* Ba2V2Se7 (space group P-1), (010) surface, from the bulk band edges: ML-HSE06 VBM depth below vacuum 5.8 eV
* cadmium carbodiimide (CdCN<sub>2</sub>) (space group P2<sub>1</sub>/c, #14), (010) face, from the bulk band edges: ML-r2SCAN+rVV10 VBM depth below vacuum 5.6 eV
* Dy2ScAlO6 (space group P21/c), (011) surface, from the bulk band edges: ML-r²SCAN (remark: 4f levels left out) VBM depth below vacuum 5.5 eV
* PtSeO<sub>4</sub> (space group C2/c, #15), (11-1) face, from the bulk band edges: ML-r²SCAN VBM depth below vacuum 7.0 eV
* C<sub>11</sub>H<sub>13</sub>N<sub>2</sub>O<sub>2</sub>PS (space group P-1, #2), (001) face, from the bulk band edges: ML-r²SCAN VBM depth below vacuum 5.6 eV
* Sr<sub>2</sub>Mn<sub>3</sub>O<sub>3</sub>Se<sub>2</sub> (space group Pbam, #55), (100) face, from the bulk band edges: ML-HSE06 VBM depth below vacuum 4.5 eV
* Zn<sub>5</sub>Te<sub>4</sub>Se (space group I-4, #82), (101) face, from the bulk band edges: ML-r²SCAN VBM depth below vacuum 5.5 eV
* Ca<sub>4</sub>HfN<sub>4</sub> (space group P2<sub>1</sub>/c, #14), (10-1) face, from the bulk band edges: ML-HSE06 VBM depth below vacuum 3.3 eV
* HgCrTeO<sub>6</sub> (space group P312, #149), (10-11) face, from the bulk band edges: ML-HSE06 VBM depth below vacuum 7.8 eV
* CaGaAl3ON4 (space group R3m), (10-14) surface, from the bulk band edges: ML-HSE06 VBM depth below vacuum 5.3 eV
* Ba4Ga2O7 (space group P21/c), (10-1) surface, from the bulk band edges: ML-r²SCAN VBM depth below vacuum 4.3 eV
* MnSb(PO4)2 (space group P21/m), (001) surface, from the bulk band edges: ML-HSE06 VBM depth below vacuum 8.2 eV
* Nd2Sn2S7 (space group Fd-3m), (100) surface, from the bulk band edges: ML-r²SCAN (remark: 4f levels left out) VBM depth below vacuum 6.0 eV
* Na<sub>2</sub>Ga<sub>6</sub>Te<sub>5</sub>Se<sub>5</sub> (space group Imm2, #44), (110) face, from the bulk band edges: ML-HSE06 VBM depth below vacuum 5.9 eV
* Sr<sub>2</sub>LuTaO<sub>6</sub> (space group P2<sub>1</sub>/c, #14), (100) face, from the bulk band edges: ML-HSE06 VBM depth below vacuum 7.1 eV
* TlTbGe2O6 (space group P-1), (101) surface, from the bulk band edges: ML-r²SCAN (remark: 4f levels left out) VBM depth below vacuum 6.4 eV